| Formula | Functional | Remark | Formation energy [eV per atom] |
|---|---|---|---|
| non-crystalline 81Al₂O₃·19Ta₂O₅ | ML-r2SCAN+rVV10 | a learned potential made the glass | -3.2 |
| non-crystalline As₁₆Sb₁₂Te₇₂ | ML-r2SCAN+rVV10 | a learned potential made the glass | 0.1 |
| amorphous Ta80Al20 oxide | ML-r2SCAN+rVV10 | a learned potential made the glass | -3.0 |
| amorphous Ni68B32 | ML-DFT (r2SCAN) | a learned potential made the glass | -0.2 |
| non-crystalline Ge₁₂As₄Sb₅Se₇₉ | ML-r2SCAN+rVV10 | a learned potential made the glass | -0.1 |
| amorphous Ge37Sb27S36 | ML-r2SCAN+rVV10 | a learned potential made the glass | -0.1 |
| non-crystalline B₀.₅₁Sr₀.₄₉O₀.₆₅₄N₀.₄₀₁ | ML-r2SCAN+rVV10 | a learned potential made the glass | -2.3 |
| non-crystalline Si₀.₅₇B₀.₄₃O₀.₆₃N₀.₇₇ | ML-r2SCAN+rVV10 | a learned potential made the glass | -1.7 |
| non-crystalline Zr₀.₅₇Hf₀.₂₉B₀.₁₄O₀.₇₇₂N₀.₇₇₂ | ML-r2SCAN+rVV10 | a learned potential made the glass | -2.5 |
| non-crystalline 72.8Y₂O₃·21.4La₂O₃·5.8MgO | ML-r2SCAN+rVV10 | a learned potential made the glass | -3.7 |
| non-crystalline 56SiO₂·35CaO·9SnO₂ | ML-r2SCAN+rVV10 | a learned potential made the glass | -3.0 |
| non-crystalline (SiO₂)₀.₇₆(GeO₂)₀.₂₄ | ML-r2SCAN+rVV10 | a learned potential made the glass | -2.7 |
| amorphous Sb8Se92 | ML-r2SCAN+rVV10 | a learned potential made the glass | 0.1 |
| a-Co₈₆Nb₁₁Ta₃ | ML-DFT (r2SCAN) | a learned potential made the glass | 0.1 |
| non-crystalline 61.2Ta₂O₅·34.7SiO₂·4.1Bi₂O₃ | ML-r2SCAN+rVV10 | a learned potential made the glass | -3.0 |
| non-crystalline 78SiO₂·14.6Ga₂O₃·7.3P₂O₅ | ML-r2SCAN+rVV10 | a learned potential made the glass | -2.7 |
| non-crystalline Hf₀.₇₄Mg₀.₂₆O₀.₆₉₆N₀.₆₉₆ | ML-r2SCAN+rVV10 | a learned potential made the glass | -2.5 |
| non-crystalline 53.8SiO₂·38.7SnO₂·7.5Ga₂O₃ | ML-r2SCAN+rVV10 | a learned potential made the glass | -2.3 |
| amorphous Sb31Te58S11 | ML-r2SCAN+rVV10 | a learned potential made the glass | 0.0 |
| non-crystalline Y₄₁B₄₇N₆H₆ (ρ = 3.284 g/cm³) | ML-r2SCAN+rVV10 | a learned potential made the glass | -0.2 |
| non-crystalline 71SnO₂·29PbO | ML-r2SCAN+rVV10 | a learned potential made the glass | -1.7 |
| non-crystalline Ga₃₃Ge₃₃Te₂₇Se₇ | ML-r2SCAN+rVV10 | a learned potential made the glass | -0.1 |
| amorphous W78Fe6Y12B4 | ML-DFT (r2SCAN) | a learned potential made the glass | 0.4 |
| non-crystalline Nb₈₄Ge₆Se₁₀ | ML-r2SCAN+rVV10 | a learned potential made the glass | -0.1 |
| non-crystalline 78.8SiO₂·21.2Nb₂O₅ | ML-r2SCAN+rVV10 | a learned potential made the glass | -2.9 |
| amorphous Zr71Bi29 oxynitride with 22% N | ML-r2SCAN+rVV10 | a learned potential made the glass | -2.7 |
| non-crystalline 37.9Ga₂O₃·38.6ZnO·23.4TeO₂ | ML-r2SCAN+rVV10 | a learned potential made the glass | -1.8 |
| non-crystalline 28.6Al₂O₃·21.8La₂O₃·30.1HfO₂·19.5SiO₂ | ML-r2SCAN+rVV10 | a learned potential made the glass | -3.5 |
| non-crystalline 54.6Bi₂O₃·31.9PbO·13.4Ta₂O₅ | ML-r2SCAN+rVV10 | a learned potential made the glass | -1.7 |
| non-crystalline Mg₂₁As₃₅Te₄₄ | ML-r2SCAN+rVV10 | a learned potential made the glass | -0.2 |
| non-crystalline Ta₀.₆Al₀.₄O₀.₅₇₃N₁.₀₁₈ | ML-r2SCAN+rVV10 | a learned potential made the glass | -1.9 |
| non-crystalline Ga₀.₆₁Sr₀.₃₉O₁.₁₀₁N₀.₁₃₆ | ML-r2SCAN+rVV10 | a learned potential made the glass | -2.3 |